Learned estimates of DFT results for known or invented materials (not simulated directly):

A (010) slab of TcVSbO$_6$ [Pbcn] (from the bulk band edges) was studied in ML-HSE06, where its VBM depth below vacuum equals 6.3 eV.

BaMgSb2 [Pnma] was studied in ML-r²SCAN, where its E$_{form}$ equals -0.9 eV atom⁻¹.

a-W–Al (79 at.% W and 21 at.% Al) was studied in ML-r²SCAN (remark: a learned potential made the glass; the modulus is about 15% above a fully relaxed glass's), where its modulus of elasticity equals 216 GPa.

In0.8125Ga0.1875P/In0.0625Ga0.9375As on InP(001) was studied in ML-HSE06+SOC (remark: this method failed a lab check), where its VBO (In$_{0.8125}$Ga$_{0.1875}$P − In$_{0.0625}$Ga$_{0.9375}$As) equals -0.5 eV.

a K$_{0.5}$Ag$_{0.5}$TaO$_3$/YInO$_3$ heterostructure, pseudomorphic on LaGa$_{0.25}$Sc$_{0.75}$O$_3$(001) was studied in an ML model of a dielectric-dependent hybrid+SOC (remark: this method failed a lab check), where its VBO (K$_{0.5}$Ag$_{0.5}$TaO$_3$ − YInO$_3$) equals 0.1 eV.

a film of I4/mmm Tb$_2$O$_2$Te(101) on I4/mcm CsN$_3$(110) was studied in ML-r²SCAN+rVV10 (remark: this method failed a lab check), where its work of separation W$_{sep}$ equals 0.6 J/m2.

Antisite Zn on the S sublattice (ZnS) in Ca$_2$ZnS$_3$ [Pnma] was studied in ML-r²SCAN with HSE06 band edges (remark: further charges may be stable), where its transition level ε(0/-) measured from the VBM equals 2.8 eV.

Within ML-r²SCAN, Li$_2$CdNb$_4$O$_8$ [P2/m] is found to have a high-frequency dielectric constant ε$_∞$ (r2SCAN) of 9.

A vacant As site (VAs) in Na$_2$In$_2$Sb$_7$As [P2$_1$/m] (under the most favorable growth conditions for the defect) was studied in ML-r²SCAN+rVV10 with HSE06 band edges (remark: further charges may be stable), where its ΔH$_f$ (E$_F$ = E$_{VBM}$ + E$_g$/2) equals 1.3 eV.

Within ML-r²SCAN, a neutral vacant Cu site (VCu) in TlCu$_2$Se$_2$ [I4/mmm] (Cu-rich) is found to have an E$_f$ of 0.4 eV.

BaB$_3$O(PO$_4$)$_3$ [P2$_1$/m] was studied in ML-r²SCAN+U, where its effective mass (holes) equals 10 m₀.

A (0001) slab of NaPd$_2$Si$_3$O$_9$ [P$\bar{3}$c1] was studied in ML-r²SCAN, where its surface energy per unit area equals 0.5 J/m2.